Rough figures, taken from calculations and perturbed at random.

For Au alloyed with Ga (T = 650 K), the free energy of grain boundary segregation expected from approximate r²SCAN is about -0.36 eV.
In the case of migration of the F_O–V_O pair in rhombohedral LaAlO₃ (R3̄c, no. 167, +3 charge state) (remark: The guest and the vacancy have formal charges of one sign, so they may repel, and be kept together only by the definition), the maximum saddle-point energy of jumps in which the solute moves from approximate HSE is about 0.4 eV.
The predicted (2-/3-) thermodynamic transition level below the conduction band edge for a sulfur–tungsten divacancy in 2H-WS₂ (P6₃/mmc, no. 194) (remark: v_S–v_W(-3) may not be converged; at or just beyond a band edge in HSE06), using approximate HSE, is 0.26 eV.
In the approximate r²SCAN description of Cl_i at the AlN/GaN(0001) heterointerface (areal density 2.85 × 10¹⁴ cm⁻²), the segregation energy E_seg from the GaN interior is -0.24 eV.
The approximate HSE data give the segregation energy E_seg from the GaAs interior for the Mn-for-Al or Mn-for-Ga substitution at the heterointerface of Al₀.₂₅Ga₀.₇₅As on (001)-oriented GaAs (areal density 1.56 × 10¹⁴ cm⁻²) as about 0.1 eV.
Applied to Sc on Hf's site next to W on Hf's site in HfZrO4 (Pc, an ordered alloy), approximate HSE gives the (-/2-) thermodynamic transition level below the conduction band edge as about 0.63 eV.
For Cu_i at the Al₀.₂₅Ga₀.₇₅As/GaAs(001) heterointerface (areal density 1.56 × 10¹⁴ cm⁻²), the approximate HSE segregation energy E_seg from the GaAs interior is -0.10 eV.
Method: approximate r²SCAN (VASP, relaxed); property: segregation energy with respect to a bulk site; structure: As substituting for Ge in plane 2 (site 1, 2 Ge and 2 Si neighbors) at the a-Ti₀.₅₀(Si,Ge)0.50/Si₀.₅Ge₀.₅ interface, sample 2; value: -0.5 eV.
For a system consisting of the Al₀.₂₅Ga₀.₇₅N/GaN(0001) heterojunction, the approximate r²SCAN VBO (Al₀.₂₅Ga₀.₇₅N − GaN) is -0.2 eV.
The table lists the approximate HSE segregation energy E_seg from the InP interior for B in place of Ga or In at the interface of In0.5Ga0.5As on InP(001) (1.43×10¹⁴ per cm²) as -0.12 eV.
